{"compound": "trigonal Zr2NbSi2Sn2Sb2", "space_group": "P-3m1", "method": "ML-r2SCAN", "plasma frequency [eV]": 3.5}
{"compound": "tetragonal Cu3SbS4", "space_group": "I-42m", "method": "ML-r2SCAN", "mean linear thermal expansion at 300 K [ppm/K]": 12}
{"compound": "amorphous In47Ga31Fe22 oxide", "method": "ML-r2SCAN+rVV10", "remark": "a learned potential made the glass", "density [g/cm³]": 6.1}
{"compound": "single-layer ZrSe2 contacted by ZrSiTe", "method": "ML-r2SCAN+rVV10 with HSE06 band edges", "remark": "this method failed a lab check", "electron barrier [eV]": 0.3}
{"compound": "orthorhombic Ta-Co-Pd-Ir compound TaCoPdIr", "space_group": "Pmmm", "method": "ML-r2SCAN", "energy of formation [eV per atom]": -0.4}
{"compound": "VOF", "space_group": "I4/m", "method": "ML-r2SCAN+U", "energy of formation [eV per atom]": -2.8}
{"compound": "monoclinic Rb3LiTiO4 (rubidium lithium titanium oxide)", "space_group": "P21/c", "method": "ML-r2SCAN", "energy of formation [eV per atom]": -2.3}
{"compound": "Sb2S3 bilayer", "method": "ML-r2SCAN+rVV10", "remark": "this method failed a lab check", "work of separation [J/m²]": 0.29}
{"compound": "amorphous Si50Al36Mg14 oxide", "method": "ML-r2SCAN", "remark": "a learned potential made the glass", "formation energy [eV/atom]": -3.0}
{"compound": "Pt(111) [Fm-3m]/IrF3(01-12) [R-3c] Schottky contact", "method": "ML-r2SCAN+rVV10 with HSE06 band edges", "remark": "this method failed a lab check", "electron barrier [eV]": 2.4}
{"compound": "triclinic K2Rb3MnNiH14", "space_group": "P-1", "method": "ML-r2SCAN", "electronic permittivity": 2.9}
{"compound": "orthorhombic C4H4AgF4N2NbO", "space_group": "Cmce", "method": "ML-r2SCAN+rVV10", "mean electron mass [electron masses]": 5}
{"compound": "orthorhombic K3Ir3CNF16", "space_group": "Immm", "method": "ML-HSE06", "electronic permittivity": 2.6}
{"compound": "AlAs(110)–TiSi2 interface", "method": "ML-r2SCAN", "interface energy [J/m²]": 1.4}
{"compound": "In0.9375Ga0.0625As0.75P0.25/In0.25Al0.75As0.5Sb0.5 heterojunction on AlAs(001)", "method": "ML-HSE06 + SOC", "remark": "this method failed a lab check", "hole barrier from the first layer into the second [eV]": -0.2}
{"compound": "monoclinic KRbBaNiN6O12", "space_group": "C2/m", "method": "ML-r2SCAN+U", "bulk modulus [GPa]": 29}